Values estimated by a neural network for materials that may not exist (not calculations):

compound	functional	remark	threshold shift [V]
amorphous SiO$_{2}$/HfO$_{2}$ interface modified by an oxide layer of 75 at.% Tb and 25 at.% Y on a cation basis	ML-DFT-r2SCAN	a learned potential made the glass; this method failed a lab check; the HfO2 is largely crystalline	-0.409
amorphous SiO$_{2}$/HfO$_{2}$ interface modified by an oxide layer of 75 at.% Yb and 25 at.% Hg on a cation basis	ML-DFT-r2SCAN	a learned potential made the glass; this method failed a lab check; the HfO2 is largely crystalline	-0.550
amorphous SiO2/HfO2 with an oxide layer of 75% Yb and 25% Lu	ML-DFT-r2SCAN	a learned potential made the glass; this method failed a lab check; the HfO2 is largely crystalline	-0.262
SiO$_{2}$/HfO$_{2}$ (amorphous, dipole layer: Ti oxide, cation dose: 10.9×10¹⁴/cm²)	ML-DFT-r2SCAN	a learned potential made the glass; this method failed a lab check; the HfO2 is largely crystalline	-0.090
amorphous SiO$_{2}$/HfO$_{2}$ interface modified by an oxide layer of 75 at.% Pr and 25 at.% Na on a cation basis	ML-DFT-r2SCAN	a learned potential made the glass; this method failed a lab check; the HfO2 is largely crystalline	-0.948
amorphous SiO2/HfO2 with an oxide layer of 50% Tc and 50% Ti	ML-DFT-r2SCAN	a learned potential made the glass; this method failed a lab check; the HfO2 is largely crystalline	-0.215
amorphous SiO$_{2}$/HfO$_{2}$ interface modified by an oxide layer of 75 at.% Ag and 25 at.% Y on a cation basis	ML-DFT-r2SCAN	a learned potential made the glass; this method failed a lab check; the HfO2 is largely crystalline	-0.892
amorphous SiO$_{2}$/HfO$_{2}$ interface with 3.6×10¹⁴ cations per cm² (50% W, 50% Li) added as an oxide layer	ML-DFT-r2SCAN	a learned potential made the glass; this method failed a lab check; the HfO2 is largely crystalline	-0.658
amorphous SiO$_{2}$/HfO$_{2}$ interface modified by an oxide layer of 75 at.% Te and 25 at.% Mg on a cation basis	ML-DFT-r2SCAN	a learned potential made the glass; this method failed a lab check; the HfO2 is largely crystalline	-0.727
amorphous SiO$_{2}$/HfO$_{2}$ interface modified by an oxide layer of 75 at.% Ta and 25 at.% Po on a cation basis	ML-DFT-r2SCAN	a learned potential made the glass; this method failed a lab check; the HfO2 is largely crystalline	-0.675
amorphous SiO$_{2}$/HfO$_{2}$ interface modified by an oxide layer of 75 at.% Lu and 25 at.% Y on a cation basis	ML-DFT-r2SCAN	a learned potential made the glass; this method failed a lab check; the HfO2 is largely crystalline	-0.270
amorphous SiO2/HfO2 with an oxide layer of 75% W and 25% Sc	ML-DFT-r2SCAN	a learned potential made the glass; this method failed a lab check; the HfO2 is largely crystalline	-0.156
amorphous SiO2/HfO2 with an oxide layer of 50% Pr and 50% W	ML-DFT-r2SCAN	a learned potential made the glass; this method failed a lab check; the HfO2 is largely crystalline	-0.383
amorphous SiO2/HfO2 with an oxide layer of 50% Tb and 50% Zr	ML-DFT-r2SCAN	a learned potential made the glass; this method failed a lab check; the HfO2 is largely crystalline	-0.247
amorphous SiO$_{2}$/HfO$_{2}$ interface modified by an oxide layer of 75 at.% Sn and 25 at.% Nb on a cation basis	ML-DFT-r2SCAN	a learned potential made the glass; this method failed a lab check; the HfO2 is largely crystalline	-0.092
amorphous SiO2/HfO2 with an oxide layer of 50% Ag and 50% Yb	ML-DFT-r2SCAN	a learned potential made the glass; this method failed a lab check; the HfO2 is largely crystalline	-0.792
amorphous SiO$_{2}$/HfO$_{2}$ interface modified by an oxide layer of 75 at.% Al and 25 at.% Gd on a cation basis	ML-DFT-r2SCAN	a learned potential made the glass; this method failed a lab check; the HfO2 is largely crystalline	-0.046
amorphous SiO2/HfO2 with an oxide layer of 50% Ce and 50% Pa	ML-DFT-r2SCAN	a learned potential made the glass; this method failed a lab check; the HfO2 is largely crystalline	-0.417
amorphous SiO$_{2}$/HfO$_{2}$ interface modified by an oxide layer of 75 at.% Ho and 25 at.% Ag on a cation basis	ML-DFT-r2SCAN	a learned potential made the glass; this method failed a lab check; the HfO2 is largely crystalline	-0.659
amorphous SiO$_{2}$/HfO$_{2}$ interface modified by an oxide layer of 75 at.% Sr and 25 at.% La on a cation basis	ML-DFT-r2SCAN	a learned potential made the glass; this method failed a lab check; the HfO2 is largely crystalline	-1.059
amorphous SiO2/HfO2 with an oxide layer of 75% Gd and 25% Eu	ML-DFT-r2SCAN	a learned potential made the glass; this method failed a lab check; the HfO2 is largely crystalline	-0.451
amorphous SiO2/HfO2 with an oxide layer of 50% Sm and 50% Sr	ML-DFT-r2SCAN	a learned potential made the glass; this method failed a lab check; the HfO2 is largely crystalline	-0.892
amorphous SiO2/HfO2 with an oxide layer of 75% Dy and 25% In	ML-DFT-r2SCAN	a learned potential made the glass; this method failed a lab check; the HfO2 is largely crystalline	-0.316
amorphous SiO$_{2}$/HfO$_{2}$ interface modified by an oxide layer of 50 at.% Nd and 50 at.% Zr on a cation basis	ML-DFT-r2SCAN	a learned potential made the glass; this method failed a lab check; the HfO2 is largely crystalline	-0.350